Machine-learning estimates, not calculations

ML-predicted HSE06 gives indium replacing a zirconium atom paired with a copper interstitial in HfZrO4 (space group Pc) (an ordered alloy) (remark: shallow levels aren't counted) a position of the -2/-3 level above the VBM of 5.45 eV.